{"formula": "amorphous silicon aluminum zirconium oxynitride (Si0.78Al0.12Zr0.1O1.293N0.431)", "xc": "ML-r2SCAN+rVV10", "remark": "a learned potential made the glass", "average bond length d_avg [Å]": 1.736}
{"formula": "amorphous aluminum barium silicon hafnium oxynitride (Al0.62Ba0.18Si0.14Hf0.06O0.819N0.461)", "xc": "ML-r2SCAN+rVV10", "remark": "a learned potential made the glass", "average bond length d_avg [Å]": 2.126}
{"formula": "amorphous In–As–Te (18 at.% In, 57 at.% As and 25 at.% Te)", "xc": "ML-r2SCAN+rVV10", "remark": "a learned potential made the glass", "average bond length d_avg [Å]": 2.671}
{"formula": "amorphous Si0.56Al0.34Y0.1Ox", "xc": "ML-r2SCAN+rVV10", "remark": "a learned potential made the glass", "average bond length d_avg [Å]": 1.780}
{"formula": "amorphous silicon tellurium aluminum hafnium oxynitride (Si0.39Te0.26Al0.22Hf0.13O1.646N0.163)", "xc": "ML-r2SCAN+rVV10", "remark": "a learned potential made the glass", "average bond length d_avg [Å]": 1.841}
{"formula": "amorphous Ta0.73Ti0.14Hf0.13Ox", "xc": "ML-r2SCAN+rVV10", "remark": "a learned potential made the glass", "average bond length d_avg [Å]": 1.975}
{"formula": "amorphous Al60Ni25Ba15 oxide", "xc": "ML-r2SCAN+rVV10", "remark": "a learned potential made the glass", "average bond length d_avg [Å]": 2.104}
{"formula": "amorphous Ge–Se–S (23 at.% Ge, 43 at.% Se and 34 at.% S)", "xc": "ML-r2SCAN+rVV10", "remark": "a learned potential made the glass", "average bond length d_avg [Å]": 2.298}
{"formula": "amorphous Si94Sr6 oxide", "xc": "ML-r2SCAN+rVV10", "remark": "a learned potential made the glass", "average bond length d_avg [Å]": 1.707}
{"formula": "amorphous Zr0.68La0.32Ox", "xc": "ML-r2SCAN+rVV10", "remark": "a learned potential made the glass", "average bond length d_avg [Å]": 2.257}
{"formula": "amorphous Ag–Sb–S (8 at.% Ag, 31 at.% Sb and 61 at.% S)", "xc": "ML-r2SCAN+rVV10", "remark": "a learned potential made the glass", "average bond length d_avg [Å]": 2.498}
{"formula": "amorphous B0.65Si0.24La0.11Ox", "xc": "ML-r2SCAN+rVV10", "remark": "a learned potential made the glass", "average bond length d_avg [Å]": 1.675}
{"formula": "amorphous Fe–Co–Si–B (35 at.% Fe, 24 at.% Co, 30 at.% Si and 11 at.% B)", "xc": "ML-r²SCAN", "remark": "a learned potential made the glass", "average bond length d_avg [Å]": 2.462}
{"formula": "amorphous Ge–Te–Se (42 at.% Ge, 28 at.% Te and 30 at.% Se)", "xc": "ML-r2SCAN+rVV10", "remark": "a learned potential made the glass", "average bond length d_avg [Å]": 2.560}
{"formula": "amorphous Na20Se67S13", "xc": "ML-r2SCAN+rVV10", "remark": "a learned potential made the glass", "average bond length d_avg [Å]": 2.455}
{"formula": "amorphous Zr–C–H (74 at.% Zr, 17 at.% C and 9 at.% H, 2.190 g/cm3)", "xc": "ML-r2SCAN+rVV10", "remark": "a learned potential made the glass", "average bond length d_avg [Å]": 2.621}
{"formula": "amorphous Ca0.57Nb0.43Ox", "xc": "ML-r2SCAN+rVV10", "remark": "a learned potential made the glass", "average bond length d_avg [Å]": 2.225}
{"formula": "amorphous Al0.43Si0.33Zn0.24Ox", "xc": "ML-r2SCAN+rVV10", "remark": "a learned potential made the glass", "average bond length d_avg [Å]": 1.789}
{"formula": "amorphous Zn69In26Sb5 oxide", "xc": "ML-r2SCAN+rVV10", "remark": "a learned potential made the glass", "average bond length d_avg [Å]": 2.041}
{"formula": "amorphous Si–B–O–H (55 at.% Si, 23 at.% B, 11 at.% O and 11 at.% H, 2.879 g/cm3)", "xc": "ML-r2SCAN+rVV10", "remark": "a learned potential made the glass", "average bond length d_avg [Å]": 2.032}
{"formula": "amorphous B0.37Zn0.32Hf0.31Ox", "xc": "ML-r2SCAN+rVV10", "remark": "a learned potential made the glass", "average bond length d_avg [Å]": 1.900}
{"formula": "amorphous Si0.62Ti0.29Nb0.09Ox", "xc": "ML-r2SCAN+rVV10", "remark": "a learned potential made the glass", "average bond length d_avg [Å]": 1.721}
{"formula": "amorphous Si0.66La0.23Zr0.11Ox", "xc": "ML-r2SCAN+rVV10", "remark": "a learned potential made the glass", "average bond length d_avg [Å]": 1.982}
{"formula": "amorphous Ti52Nb24Y24 oxide", "xc": "ML-r2SCAN+rVV10", "remark": "a learned potential made the glass", "average bond length d_avg [Å]": 2.056}